Predictions of a model fitted to DFT for known or invented materials (not simulated directly).

Compound	Symmetry	Case	Theory	Remark	Result
Ca2NbN3	C2/c	at 300 K	ML-r²SCAN	-	isotopically pure lattice thermal conductivity 5.2 W/(m K)
HfAlBP glass (atomic ratio Hf:Al:B:P = 31:3:18:48)	-	-	ML-r²SCAN	a learned potential made the glass	density 7.82 g/cm³
ML Sb2Te3 supported on CoSi2(111)	-	-	ML-r²SCAN+rVV10 with HSE06 band edges	this method failed a lab check	electron barrier -0.03 eV
Al8P6Te3	P3m1	-	ML-r²SCAN+D4	-	bulk modulus 66 GPa
SnSrAs2	I-42d	-	ML-TASK	-	estimated band gap 1.24 eV
SiO2/HfO2 (amorphous, oxide dipole layer with Tb/Ce = 75/25)	-	-	ML-r²SCAN	a learned potential made the glass; this method failed a lab check; the HfO2 is largely crystalline	threshold shift -0.453 V
manganese metagermanate	R-3	(0001) facet	ML-r²SCAN+U	-	surface energy 0.80 J/m2
Sc2Cs3Cl9	P63/m	-	ML-HSE06	-	estimated band gap 5.34 eV
Si5N4H8	R-3m	(0001) facet	ML-r²SCAN	-	ionization potential 5.90 eV
Ta–Si–O glass (17.9 at.% Ta, 12.4 at.% Si and 69.7 at.% O)	-	-	an ML model of a learned potential	-	density 4.88 g/cm³
amorphous Ge44Sb8Te48	-	-	an ML model of a learned potential	-	density 5.52 g/cm³
Rh3NiSc4	C2/m	-	ML-r²SCAN	-	estimated band gap 0.00 eV